Rough figures, taken from calculations and perturbed at random

Hf0.5Zr0.5O2 in hafnia's polar orthorhombic form, with Hf and Zr in alternate (001) planes, W_Hf substitutional defect with the Al_Zr substitutional defect as its nearest neighbour by approximate HSE06 -> ε(+2/+1) referenced to the valence band edge 1.08 eV
diamond cubic Si [Fd-3m], Ga on the Si sublattice and the Bi-on-Si substitution on neighbouring sites by approximate HSE06 -> binding energy (Fermi level at the valence band's top) 0.46 eV
α-quartz SiO2 [P3221], Mg on Si's site next to interstitial H by approximate HSE06 (remark: Mg_Si–H_i(-3) is lower with its parts further apart; the host may rearrange around Mg_Si–H_i(-3); Mg_Si–H_i(-3) may not be converged) -> ε(-1/-3) referenced to the valence band edge 7.15 eV
zinc-blende GaAs, Sn occupying one Ga site in the first coordination shell of a single Be atom replacing Ga by approximate HSE06 -> binding energy when E_F lies at mid-gap 0.25 eV
InGaAs2 [P-4m2], Mg migration by the interstitial mechanism, ordered zinc-blende, charge +2 by approximate r2SCAN -> hopping barrier for long-range diffusion (within the (0 0 1) plane) 1.21 eV
wurtzite GaN, complex of Mg in place of one Ga atom and a F_i interstitial by approximate HSE06 (remark: Mg_Ga–F_i can rearrange into a lower defect) -> 0/-1 charge-state transition energy above the VBM 1.33 eV
α-Al2O3, fluorine replacing an oxygen atom paired with lanthanum substituting for aluminum by approximate HSE06 (remark: the host may rearrange around F_O–La_Al(+3)) -> CBM-referenced depth of ε(+3/+2) 8.45 eV
wurtzite AlN, Zr_Al-V_N pair by approximate HSE06 -> energy released by the reaction Zr_Al(+1) + v_N(+1) → Zr_Al–v_N(+2) -0.23 eV
monoclinic HfO2, nearest-neighbor pair of an extra, interstitial N atom and substitutional F on the O sublattice by approximate HSE06 (remark: F_O–N_i(-2) can rearrange into a lower defect; F_O–N_i can rearrange into a lower defect) -> E(0/-2) − E_VBM 2.96 eV
4H-SiC, Mg on Si's site next to interstitial C by approximate HSE06 (remark: Mg_Si–C_i(+2) can rearrange into a lower defect; Mg_Si–C_i can rearrange into a lower defect) -> charge-conserving binding energy for Mg_Si(0) + C_i(+2) → Mg_Si–C_i(+2) 3.08 eV
hexagonal La2O3, Al_La substitution paired with a F_O substitution by approximate HSE06 (remark: a level of Al_La–F_O(-1) may be missing) -> location of ε(0/-1) above the valence band edge 5.57 eV
crystalline InGaZnO4, with Ga and Zn ordered in rows, substitutional Zn on the Ga sublattice by approximate HSE06 -> transition level above valence band (0/-1) 0.94 eV
zinc-blende AlAs, extra H atom between lattice sites paired with the H_i defect at nearest-neighbour distance by approximate HSE06 -> binding energy (positive if they attract) (Fermi level at the conduction band's bottom) -0.07 eV
zinc-blende GaP, Te_P substitution by approximate HSE06 (remark: the host may rearrange around Te_P(-1); at or just beyond a band edge in HSE06) -> (+1/-1) level measured from the valence band maximum 2.37 eV
beta-Si3N4 [P63/m], Al on Si's site next to Si on N's site by approximate HSE06 -> fixed-charge binding energy (q = 0) -0.25 eV
rutile SnO2 [P42/mnm], Al_Sn substitution paired with Ga replacing a Sn atom by approximate HSE06 -> energy of the -1/-2 transition below the conduction band bottom 0.93 eV